Machine-learning estimates, not calculations

surrogate r2SCAN+rVV10 predicts that WSe2(0001) [P63/mmc] on an AgScSe2(10-10) [P-3m1] substrate has a work of interfacial separation of 0.26 J m-2.
surrogate r2SCAN+rVV10 predicts that Ag2SO4(011) [Fddd] on a Ba3V2O8(01-12) [R-3m] substrate has a work of interfacial separation of 1.08 J m-2.
surrogate r2SCAN+rVV10 predicts that P63/mmc Ti2AlC(0001) on P-43m Cu3NbS4(110) (remark: this method failed a lab check: work of separation) has a work of interfacial separation of 2.57 J m-2.
surrogate r2SCAN+rVV10 gives SiO2(10-11) [P3221] on a CaMg2Sb2(0001) [P-3m1] substrate a work of interfacial separation of 1.83 J m-2.
surrogate r2SCAN+rVV10 gives Pt3Te4(0001) [R-3m] on a Cu(110) [Fm-3m] substrate a work of interfacial separation of 1.59 J m-2.
surrogate r2SCAN+rVV10 gives Fm-3m ScB12(110) on P63mc Ru7B3(11-20) a work of interfacial separation of 4.89 J m-2.
surrogate r2SCAN+rVV10 gives Mn2Au(103) [I4/mmm] on a Ta2B(211) [I4/mcm] substrate a work of interfacial separation of 3.6 J m-2.
surrogate r2SCAN+rVV10 predicts that La4Ti3O12(0001) [R-3] on a LiNbO2(0001) [P63/mmc] substrate has a work of interfacial separation of 1.58 J m-2.